Rough figures, taken from calculations and perturbed at random.

For P_Si in the film at the a-Ti0.50Si0.50/Si interface (sample 4, site 1, neighbors: 1 Ti, 3 Si), the energy of segregation from the bulk expected from approximate HSE06 with spin–orbit coupling is about -1.07 eV.
The predicted binding energy (neutral defects, positive if bound) for the Mg-vacancy pair (Mg_Zn–Vac_Ga) in indium gallium zinc oxide (InGaZnO4) (No. 10, alloy in an ordered configuration) (remark: the host may rearrange around Mg_Zn–v_Ga(0); the host may rearrange around v_Ga(0); v_Ga can rearrange into a lower defect), using approximate HSE06, is about -0.3 eV.
Question: For the Mg-vacancy pair (Mg_Zr–Vac_O) in m-ZrO2 (remark: the host may rearrange around Mg_Zr–v_O(+2)), what is the (2+/0) transition level below the conduction band in approximate HSE06? Answer: about 4.0 eV.
Applied to X2 oxyorthosilicate-structured Y2SiO5(−111) covered by CuZn(110), approximate r²SCAN+rVV10 with HSE06 band edges gives the n-type Schottky barrier as about 2.78 eV.
System: As on Te's site next to As on Te's site in zinc-blende CdTe (F-43m) (remark: the host may rearrange around As_Te–As_Te(0)); functional: approximate HSE06; binding energy (neutral defects, positive if bound): about 0.8 eV.
Q: What is the approximate r2SCAN highest transition state energy for dopant hopping for P migration by the vacancy mechanism in ZnTe (F-43m, zinc-blende, on Te's site, paired with a vacancy of Te, charge +1)? A: 2.94 eV.
Next is tin occupying Ge or Si lattice sites at the interface of Si0.5Ge0.5 on (111)-oriented silicon (sheet concentration of 1.95×10¹⁴ atoms/cm²) (remark: the alloy is an ordered stand-in), where approximate r2SCAN puts the shift in band alignment of Si0.5Ge0.5 with respect to silicon at about -0.02 eV.
Approximate r²SCAN+rVV10 with HSE06 band edges valence-band edge of MgAl2O4 above that of CsPbCl3 for CsPbCl3(110) [Pm-3m] covered by MgAl2O4(110) [Fd-3m]: about -2.70 eV.
Our approximate r2SCAN estimate of the segregation energy at the most favorable site for Ba in Ru at 850 K is -2.91 eV.
Within the approximate HSE06 approximation, the binding energy (EF at the CBM, positive if bound) for the Hf-Zr pair (Hf_Ga–Zr_Ga) in monoclinic Ga2O3 takes the value -0.16 eV.
What does approximate HSE06 give for the barrier to migration in the [0 0 1] direction of O-vacancy-assisted migration of O-site S in α-quartz SiO2 (q=0) (remark: At the highest saddle the closed shell isn't the lowest electronic state)? about 5.17 eV.
For the BiOCl monolayer/In(101) interface, we find the approximate r²SCAN+rVV10 work of adhesion W_adh for rigid separation to be 0.6 J m⁻².
The predicted metastable (-/2-) double acceptor level above the valence band for the P-Si pair (P_Si–Si_Hf) in HfSiO4 (No. 141), using approximate r2SCAN, is 5.84 eV.
For As on Ga's site next to Sn on Ga's site in zinc-blende GaAs (F-43m), the binding energy (neutral defects, positive if bound) expected from approximate HSE06 is 0.2 eV.
The approximate r2SCAN number for the activation energy of diffusion of Ag-vacancy-assisted migration of Ag-site Al in Ag is about 1.26 eV.
